Surrogate-model predictions

NaI(100) [Fm-3m]/MgO(100) [Fm-3m] interface; ML-estimated r2SCAN+rVV10; work of separation 0.25 J/m²
Fm-3m TaC(100) on P21/m ZrTe3(001); ML-estimated r2SCAN+rVV10; work of separation 0.84 J/m²
SrZrO3(001) [Pnma]/AgGaS2(101) [I-42d] interface; ML-estimated r2SCAN+rVV10; work of separation 1.28 J/m²
Ti8C5(01-15) [R-3m]/LaPd3(111) [Pm-3m] interface; ML-estimated r2SCAN+rVV10; work of separation 3.27 J/m²
Ti3AlC2(0001) [P6_3/mmc]/CaMg2Bi2(0001) [P-3m1] interface; ML-estimated r2SCAN+rVV10 (remark: this method failed a lab check: work of separation); work of separation 2.12 J/m²
LiPb(11-20) [R-3m]/Mn3Ga(001) [I4/mmm] interface; ML-estimated r2SCAN+rVV10; work of separation 1.86 J/m²
SrHg(100) [Pm-3m]/AlAs(100) [F-43m] interface; ML-estimated r2SCAN+rVV10 (remark: this method failed a lab check: work of separation); work of separation 1.91 J/m²
Rb2PtS2(001) [Immm]/ZrO2(111) [Fm-3m] interface; ML-estimated r2SCAN+rVV10; work of separation 0.45 J/m²
LaSeF(10-12) [P6_3/mmc]/CaCd2P2(0001) [P-3m1] interface; ML-estimated r2SCAN+rVV10; work of separation 0.92 J/m²
Fd-3m YPt2(110) on P6/mmm ZrB2(10-11); ML-estimated r2SCAN+rVV10; work of separation 3.58 J/m²
GaAs(110) [F-43m]/Cu2SnS3(010) [Cc] interface; ML-estimated r2SCAN+rVV10; work of separation 1.5 J/m²
YPt3(100) [Pm-3m]/VB2(10-12) [P6/mmm] interface; ML-estimated r2SCAN+rVV10; work of separation 4.89 J/m²
HfN(100) [Fm-3m]/ThGe(100) [Fm-3m] interface; ML-estimated r2SCAN+rVV10; work of separation 1.63 J/m²
Au(111) [Fm-3m]/CrI3(0001) [R-3] interface; ML-estimated r2SCAN+rVV10 (remark: this method failed a lab check: work of separation); work of separation 0.47 J/m²
TaIr3(111) [Pm-3m]/PbF2(111) [Fm-3m] interface; ML-estimated r2SCAN+rVV10 (remark: this method failed a lab check: work of separation); work of separation 1.17 J/m²
TaRu(101) [P4/mmm]/LiNbO2(0001) [P6_3/mmc] interface; ML-estimated r2SCAN+rVV10 (remark: this method failed a lab check: work of separation); work of separation 0.96 J/m²
NbO(100) [Pm-3m]/ScGe(111) [Cmcm] interface; ML-estimated r2SCAN+rVV10; work of separation 2.98 J/m²
Fm-3m HfB12(100) on P-1 HfZrO4(001) [baddeleyite (001)]; ML-estimated r2SCAN+rVV10 (remark: this method failed a lab check: work of separation); work of separation 2.5 J/m²
Ga(010) on Pb-ended PbTiO3(100) (tetragonal perovskite structure); ML-estimated r2SCAN+rVV10 (remark: this method failed a lab check: a work of adhesion's change between two substrates); work of separation 0.55 J/m²
Ni(111) on TiO2(110) (rutile structure); ML-estimated r2SCAN+rVV10 (remark: this method failed a lab check: a work of adhesion's change between two substrates); work of separation 1.49 J/m²
TiC(100) [Fm-3m]/NiSb(10-10) [P6_3/mmc] interface; ML-estimated r2SCAN+rVV10; work of separation 0.97 J/m²
TbMg(110) [Pm-3m]/Co2B(211) [I4/mcm] interface; ML-estimated r2SCAN+rVV10; work of separation 3.35 J/m²
Zr(0001) [P6_3/mmc]/Ga2O3(0001) [R-3c] interface; ML-estimated r2SCAN+rVV10 (remark: this method failed a lab check: work of separation); work of separation 2.84 J/m²
Zr2InN(0001) [P6_3/mmc]/La(0001) [P6_3/mmc] interface; ML-estimated r2SCAN+rVV10; work of separation 2.46 J/m²